Calculated results with some random noise added

- 4H-silicon carbide (#186), phosphorus–hydrogen complex (P(Si)–Hᵢ): approximate DFT-HSE06 binding energy (positive if they attract) (Fermi level at mid-gap) 0.07 eV
- o-hafnia (#29), zirconium–zirconium complex (ZrHf–ZrHf): approximate DFT-HSE06 binding energy (positive if they attract) (Zr_Hf(0) + Zr_Hf(0) → Zr_Hf–Zr_Hf(0)) 0.06 eV
- rhombohedral LAO (#167), nitrogen–nitrogen complex (NO–NO): approximate DFT-HSE06 binding energy (positive if they attract) (between neutral defects) 0.9 eV
- gallium(III) nitride, indium–vacancy complex (InGa–VGa): approximate DFT-HSE06 (remark: In_Ga–v_Ga can rearrange into a lower defect) binding energy (positive if they attract) (Fermi level at mid-gap) 0.14 eV
- magnesia, boron–vacancy complex (BMg–VO): approximate DFT-HSE06 (remark: B_Mg–v_O can rearrange into a lower defect) binding energy (positive if they attract) (between neutral defects) 1.09 eV
- bixbyite indium(III) oxide, tin–fluorine complex (Sn(In)–Fᵢ): approximate DFT-HSE06 (remark: F_i can rearrange into a lower defect) binding energy (positive if they attract) (between neutral defects) 1.83 eV
- beta-gallium(III) oxide (#12), chlorine–magnesium complex (ClO–MgGa): approximate DFT-HSE06 binding energy (positive if they attract) (between neutral defects) 4.46 eV
- alpha-aluminum oxide (#167), zinc–hydrogen complex (Zn(Al)–Hᵢ): approximate DFT-HSE06 binding energy (positive if they attract) (Zn_Al(-1) + H_i(+1) → Zn_Al–H_i(0)) 0.8 eV
- C (Fd-3m), Be on C's site next to Ge on C's site: approximate DFT-HSE06 binding energy (positive if they attract) (Be_C(-1) + Ge_C(0) → Be_C–Ge_C(-1)) 0.71 eV
- zinc(II) oxide, indium–indium complex (InZn–InZn): approximate DFT-HSE06 binding energy (positive if they attract) (Fermi level at mid-gap) -0.69 eV
- α-quartz silicon dioxide, zirconium–oxygen complex (Zr(Si)–Oᵢ): approximate DFT-HSE06 binding energy (positive if they attract) (Zr_Si(0) + O_i(+1) → Zr_Si–O_i(+1)) 0.42 eV
- HZO (#7), gallium–tantalum complex (GaHf–TaHf), chemically ordered alloy: approximate DFT-HSE06 binding energy (positive if they attract) (Ga_Hf(-1) + Ta_Hf(+1) → Ga_Hf–Ta_Hf(0)) 0.35 eV